Predictions of a model fitted to DFT for known or invented materials (not first-principles results)

1. SrTiO3/LaGa0.5Sc0.5O3 heterojunction, pseudomorphic on CaZrO3(001): an ML model of a dielectric-dependent hybrid with spin–orbit coupling (remark: this method failed a lab check) barrier height for electrons going from SrTiO3 to LaGa0.5Sc0.5O3 2.84 eV
2. SrZr0.75Sn0.25O3/Ba0.5Ca0.5Zr0.25Hf0.75O3 heterojunction, pseudomorphic on LaAl0.5Lu0.5O3(001): an ML model of a dielectric-dependent hybrid with spin–orbit coupling (remark: this method failed a lab check) barrier height for electrons going from SrZr0.75Sn0.25O3 to Ba0.5Ca0.5Zr0.25Hf0.75O3 -0.39 eV